# Approximate values from a learned model for materials that may not exist (not calculations)

[ML-r²SCAN+rVV10] non-crystalline Ge25As26Se49 (at.%) (remark: a learned potential made the glass): energy of formation = -0.09 eV atom⁻¹
[ML-r2SCAN] Nd1 O9 Ru2 Sr3 (space group No. 194), Sr and Nd on each other's sites, charge: 0: swap energy ΔE_swap for two nearby atoms = 1.09 eV
[ML-r²SCAN+rVV10 with HSE06 band edges] GeSe2 (space group Fdd2), F on Se's site (remark: further charges may be stable): (1+/0) defect level above the top of the valence band = 1.24 eV
[ML-r²SCAN+rVV10 with HSE06 band edges] Cr(110) bonded to LiTaO3(11−20): n-type Schottky barrier = 0.98 eV
[ML-r²SCAN+rVV10 with HSE06 band edges] Cs2ZrCl6(111)/ScVO4(100) stack: valence band lineup (Cs2ZrCl6 measured from ScVO4) = 0.43 eV
[ML-r2SCAN] Ca6Pa4B6C2O21 (space group Cc), (11-1) surface: ionization energy = 4.46 eV
[ML-r²SCAN+rVV10] BaSr6LaAgTe4S5 (space group P-1), at 300 K: lattice thermal conductivity κ_pure of isotopically pure material = 1.54 W m-1 K-1
[ML-r2SCAN] Ag1 F6 Sn1 (space group No. 2): electron effective mass = 20.1 m_e
[ML-r2SCAN] Ba1 C3 W1 Zr1 (space group No. 12): shear modulus μ = 66 GPa
[ML-r²SCAN+rVV10] Ge1 Pa1 Se5 Sr2 (space group No. 36), (221)-oriented surface: vacuum work function = 3.93 eV
[ML-r2SCAN] AlGaAsP (space group I212121), (102) surface: ionization energy = 5.59 eV
[ML-HSE06] La2 Li1 Ni4 P3 (space group No. 115): estimated band gap = 0.00 eV